Estimated by a model fitted to DFT

Q: What does ML-predicted r2SCAN+rVV10 give for tetragonal Ba2Nb5O9(001) covered by cubic TmAu(111)?
A: The work of separation is 2.28 J/m².

Task: estimate the ML-predicted r2SCAN+rVV10 result for trigonal HfTe2(0001) covered by tetragonal Hf2Ge(101).
Answer: work of separation 0.92 J/m²

Task: estimate the ML-predicted r2SCAN+rVV10 result for trigonal MgO2H2(0001) covered by cubic Laves phase ZrW2(110) (remark: this method failed a lab check: work of separation).
Answer: work of separation 1.12 J/m²

Q: What does ML-predicted r2SCAN+rVV10 give for Fm-3m NdSe(100) on P-6m2 TaN(10-10)?
A: The work of separation is 2 J/m².

Q: What does ML-predicted r2SCAN+rVV10 give for face-centered cubic Ag(100) covered by L21 Co2MnSn(100)?
A: The work of separation is 3.23 J/m².

Task: estimate the ML-predicted r2SCAN+rVV10 result for low-BaSi2O5(100) covered by face-centered cubic Ni(111) (remark: this method failed a lab check: work of separation).
Answer: work of separation 0.34 J/m²

Task: estimate the ML-predicted r2SCAN+rVV10 result for tetragonal Pb2ZrTiO6(110) [perovskite (100)] covered by cubic GeTe(100).
Answer: work of separation 0.66 J/m²

Q: What does ML-predicted r2SCAN+rVV10 give for tetragonal Mo5Si3(110) covered by NaCl-type NdTe(100)?
A: The work of separation is 1.93 J/m².